In₀.₅Ga₀.₅P–Al₀.₁₈₇₅Ga₀.₈₁₂₅As heterointerface, (001) orientation, at the in-plane lattice constant of GaAs by ML-HSE06+SOC (remark: this method failed a lab check) → ΔE_v (In₀.₅Ga₀.₅P relative to Al₀.₁₈₇₅Ga₀.₈₁₂₅As) -0.4 eV
GaAs–In₀.₂₅Al₀.₇₅P₀.₈₁₂₅Sb₀.₁₈₇₅ heterointerface, (001) orientation, at the in-plane lattice constant of AlAs₀.₄₃₇₅Sb₀.₅₆₂₅ by ML-HSE06+SOC (remark: this method failed a lab check) → ΔE_v (GaAs relative to In₀.₂₅Al₀.₇₅P₀.₈₁₂₅Sb₀.₁₈₇₅) 0.4 eV